Surrogate-model predictions

## ScSb(100) on V3Si(100)
estimated r²SCAN+rVV10 results
ideal work of separation (W_sep): 2.1 J m-2

## Pbcn V2C(111) on Fm-3m Th(111)
estimated r²SCAN+rVV10 results
ideal work of separation (W_sep): 3.2 J m-2